compound; symmetry; functional; average LO phonon energy [meV]
monoclinic Rb3IrF6; C2/m, No. 12; ML-DFT-r2SCAN; 26.1
monoclinic RbCa(CF2)3; C2, No. 5; ML-DFT-r2SCAN; 33.8
monoclinic BaIn2O4; P2_1/m, No. 11; ML-DFT-r2SCAN; 55.8
orthorhombic BeNH (beryllium imide); Pnma, No. 62; ML-DFT-r2SCAN; 107.3
Sr2ZnCu3F12; P42/mmc; ML-DFT-r2SCAN; 38.2
orthorhombic Li3AlSe3; Pnma, No. 62; ML-DFT-r2SCAN; 40.6
tetragonal Sc2MoS6; P4_2/mnm, No. 136; ML-DFT-r2SCAN; 38.4
FrCaH3; Pm-3m; ML-DFT-r2SCAN; 93.2
rhombohedral Na4ZnP2; R-3m, No. 166; ML-r²SCAN+rVV10 and r²SCAN; 29.2
rhombohedral AgZn2GaTe4; R3, No. 146; ML-r²SCAN+rVV10 and r²SCAN; 23.4
Ba3In4Te5S2; Cccm; ML-r²SCAN+rVV10 and r²SCAN; 18.2
orthorhombic Cs6K4Zr2Pb3O15; Cmc2_1, No. 36; ML-DFT-r2SCAN; 37.0
tetragonal AgAlSiTe4; I-4, No. 82; ML-DFT-r2SCAN; 26.9
PbMnF8; C2/m; ML-DFT-r2SCAN; 39.5
trigonal MgPbS2; P3m1, No. 156; ML-DFT-r2SCAN; 28.6
Nb2Pt3Se8; Pbam; ML-DFT-r2SCAN; 19.1